Estimates, from a fitted model

For each compound: ML-estimated bulk modulus B [GPa]; ML-estimated average volume per atom [Å³]; ML-estimated energy of formation [eV/atom]; ML-estimated point of fusion [K]; ML-estimated Debye temperature [kelvin]
MgSe<sub>3</sub>Pb, 46.0, 25, -0.71, 1009, 197
MgSe3N, 31.0, 22, -0.33, 776, 220
Fe<sub>3</sub>P<sub>0.8</sub>S<sub>0.2</sub>, 155, 11.8, -0.32, 1331, 385
LaNi, 53, 23, -0.27, 1138, 170
TmIn<sub>5</sub>Co, 79, 22, -0.30, 1202, 248
Na<sub>2</sub>H<sub>4</sub>Pt(N<sub>2</sub>O<sub>5</sub>)<sub>2</sub>, 22.9, 11.6, -0.65, 516, 270
VHS<sub>2</sub> (Pmn2<sub>1</sub>, no. 31), 55, 14.6, -0.80, 1135, 372
V<sub>2</sub>In, 134, 16.0, 0.00, 1608, 395